Approximate values from a learned model for possibly hypothetical materials

ZrScBe₂Sn₂Hg₂ (No. 115) by ML-r2SCAN => imaginary part of the interband dielectric function at 1.5 eV 22.8
RbCoZrO₃ (No. 11) by ML-r²SCAN shifted to the HSE06 gap => estimated E_onset − E_g 0.082 eV